Estimates from a network trained on simulations:

Calculations on a Sb_{Se} center in monoclinic BaMgSn₂Bi₈Se₁₂S₆ (#4) (in the growth that favours it most) with ML-r²SCAN+rVV10 with HSE06 band edges (remark: further charges may be stable) yield a formation energy with the Fermi level at midgap of 1.3 eV.
Calculations on a cubic Na(100) contact on TiO₂(100) (P4₂/mnm) with ML-r²SCAN+rVV10 with HSE06 band edges (remark: this method failed a lab check) yield a Schottky barrier height for electrons of 0.5 eV.
Calculations on a two-layer BiSnTe₃ slab with ML-r²SCAN+rVV10 (remark: this method failed a lab check) yield a work of separation of 0.33 J m⁻².
With ML-hybrid DFT (HSE06), we obtain for tetragonal La₆CeO₁₀ (#140) an estimated band gap of 0.2 eV.
With ML-r²SCAN+rVV10, we obtain for monolayer PdSe₂/CoSi₂(111) an unrelaxed separation energy per unit area of 2.1 J m⁻².
With ML-r²SCAN+rVV10, we obtain for C2/m Ga4GeO8(20-1) on I41/amd Sn(101) (remark: this method failed a lab check) a work of separation of 0.6 J m⁻².
With ML-rev-vdW-DF2, we obtain for rhombohedral Cd₈Ga₂Se₇S₆ (#160) a formation energy of -0.5 eV atom⁻¹.
With ML-HSE06, on the structure from r²SCAN+U, we obtain for Ba3SrGa4Al2O12Te (Cm) a high-frequency dielectric constant of 3.3.